ML-DFT-r2SCAN gives Y$_4$GeAl in F$\bar{4}$3m a vibrational free energy at 298 K of -36 meV atom⁻¹.
ML-DFT-r2SCAN predicts that BiPrGe$_2$O$_7$ in C2 has a vibrational free energy at 298 K of 29 meV atom⁻¹.
ML-DFT-r2SCAN predicts that Ru6Al5Si in Cmmm has a vibrational free energy at 298 K of 11 meV atom⁻¹.
ML-DFT-r2SCAN gives ScAuSn in F-43m a vibrational free energy at 298 K of -33 meV atom⁻¹.
ML-DFT-r2SCAN predicts that TaLaP$_3$HO$_{12}$ in C2/c has a vibrational free energy at 298 K of 79 meV atom⁻¹.
ML-DFT-r2SCAN predicts that CaB$_2$WN$_2$O$_3$ in P3$_2$ has a vibrational free energy at 298 K of 86 meV atom⁻¹.
ML-DFT-r2SCAN predicts that SrTe$_3$HC$_2$Cl in R$\bar{3}$m has a vibrational free energy at 298 K of 13 meV atom⁻¹.
ML-DFT-r2SCAN gives Au$_3$Si in Pmmn a vibrational free energy at 298 K of -65 meV atom⁻¹.
ML-r2SCAN+rVV10 gives In$_2$YbSbAsS$_7$ in Cm a vibrational free energy at 298 K of -24 meV atom⁻¹.
ML-DFT-r2SCAN predicts that ZrBaF$_6$ in R$\bar{3}$ has a vibrational free energy at 298 K of 2 meV atom⁻¹.
ML-r2SCAN+rVV10 predicts that Ba$_3$AsUTe$_6$ in R$\bar{3}$c has a vibrational free energy at 298 K of -72 meV atom⁻¹.
ML-DFT-r2SCAN predicts that AgScBaS$_3$ in Cmcm has a vibrational free energy at 298 K of -26 meV atom⁻¹.
ML-DFT-r2SCAN gives ScBO$_2$Te in Cmc2$_1$ a vibrational free energy at 298 K of 51 meV atom⁻¹.
ML-r2SCAN+U predicts that V$_3$YbO$_8$ in P2$_1$/m has a vibrational free energy at 298 K of 48 meV atom⁻¹.
ML-DFT-r2SCAN gives Zn$_4$P$_6$N$_{12}$S in I$\bar{4}$3m a vibrational free energy at 298 K of 86 meV atom⁻¹.
ML-DFT-r2SCAN gives V$_2$RbCs$_3$O$_7$ in C2/m a vibrational free energy at 298 K of -1 meV atom⁻¹.
ML-DFT-r2SCAN gives Zn$_4$RaBaAs$_2$P$_2$O$_{16}$ in P$\bar{1}$ a vibrational free energy at 298 K of 43 meV atom⁻¹.
ML-DFT-r2SCAN gives TiY$_4$P$_4$ in I4/m a vibrational free energy at 298 K of -6 meV atom⁻¹.
ML-r2SCAN+U+rVV10 gives PuFr$_2$Cl$_6$ in P$\bar{3}$m1 a vibrational free energy at 298 K of -61 meV atom⁻¹.
ML-r2SCAN+rVV10 gives ErBr$_3$ in C2/m a vibrational free energy at 298 K of -64 meV atom⁻¹.
ML-DFT-r2SCAN gives InGa2N3 in Cc a vibrational free energy at 298 K of 47 meV atom⁻¹.
ML-DFT-r2SCAN gives LuRbF$_4$ in Cmcm a vibrational free energy at 298 K of -13 meV atom⁻¹.
ML-DFT-r2SCAN gives KNO3 in R3m a vibrational free energy at 298 K of 48 meV atom⁻¹.
ML-DFT-r2SCAN predicts that Mg$_2$BiRb$_3$O$_6$ in C2/m has a vibrational free energy at 298 K of 16 meV atom⁻¹.